Rough figures, taken from calculations and perturbed at random

| Formula | Space group | System | Theory | Remark | Depth of the +1/0 level below the CBM [eV] |
|---|---|---|---|---|---|
| HfZrO4 | Pc | nearest-neighbour configuration of Sr on the Hf sublattice and a single Y atom replacing Hf, an ordered alloy | approximate HSE06 | the host may rearrange around Sr_Hf–Y_Hf(+1) | 5.33 |